These calculated values have been blurred a little, so none is exact

Formula; System; Functional; E_m along [0 1 0] [eV]
θ-Al2O3; Br_i diffusion, singly positive; approximate DFT-r2SCAN; 0.61